Crystal	Functional	Remark	Result
In0.1875Al0.1875Ga0.625N/Cd0.25Zn0.75O heterostructure grown on Cd0.125Zn0.875O(0001)	ML-HSE06 with spin–orbit coupling	this method failed a lab check	valence band discontinuity ΔEv (positive if higher in In0.1875Al0.1875Ga0.625N) -0.11 eV
In0.375Ga0.625As/Al0.75Ga0.25As0.25Sb0.75 heterostructure grown on InP(001)	ML-HSE06 with spin–orbit coupling	this method failed a lab check	valence band discontinuity ΔEv (positive if higher in In0.375Ga0.625As) -0.29 eV
In0.5Ga0.5P/In0.3125Al0.6875P on Ge(001)	ML-HSE06 with spin–orbit coupling	this method failed a lab check	valence band discontinuity ΔEv (positive if higher in In0.5Ga0.5P) 0.30 eV
Al0.875Ga0.125As/AlAs0.6875P0.3125 heterostructure grown on In0.6875Al0.3125P(001)	ML-HSE06 with spin–orbit coupling	this method failed a lab check	valence band discontinuity ΔEv (positive if higher in Al0.875Ga0.125As) 0.14 eV
ZnS0.3125Te0.6875/ZnTe on GaAs(110)	ML-HSE06 with spin–orbit coupling	this method failed a lab check	valence band discontinuity ΔEv (positive if higher in ZnS0.3125Te0.6875) -0.38 eV
InAs0.5625P0.4375/In0.375Al0.625As0.4375Sb0.5625 heterostructure grown on InP(001)	ML-HSE06 with spin–orbit coupling	this method failed a lab check	valence band discontinuity ΔEv (positive if higher in InAs0.5625P0.4375) -0.45 eV
ZnS0.6875Te0.3125/In0.375Al0.625P heterostructure grown on GaAs(110)	ML-HSE06 with spin–orbit coupling	this method failed a lab check	valence band discontinuity ΔEv (positive if higher in ZnS0.6875Te0.3125) 0.14 eV
In0.5Ga0.5P/AlAs0.5P0.5 heterostructure grown on GaAs(001)	ML-HSE06 with spin–orbit coupling	this method failed a lab check	valence band discontinuity ΔEv (positive if higher in In0.5Ga0.5P) 0.25 eV